Surrogate-model predictions

Calculations on Ti migration by the interstitial mechanism in HfO2 (space group P21/c) (monoclinic, charge 0) with estimated r2SCAN yield a migration barrier of 2.61 eV. With surrogate HSE06, we obtain for tin interstitial migration in AlLaO3 (space group #167) (rhombohedral, q=+4) a migration barrier of 2.24 eV. Calculations on diffusion of oxygen-site arsenic via oxygen vacancies in Sc2O3 (space group #206) (bixbyite, q=-1) with estimated HSE06 yield a migration barrier of 3.35 eV. With estimated r2SCAN, we obtain for Mo migration by the interstitial mechanism in CdTe (space group F-43m) (zinc-blende, charge +1) a migration barrier of 0.74 eV. Calculations on palladium interstitial migration in SiGe (space group #216) (ordered zinc-blende, q=+2) with surrogate r2SCAN yield a migration barrier of 0.6 eV. Calculations on vanadium interstitial migration in GaP (space group #216) (zinc-blende, q=+4) with surrogate HSE06 yield a migration barrier of 1.87 eV.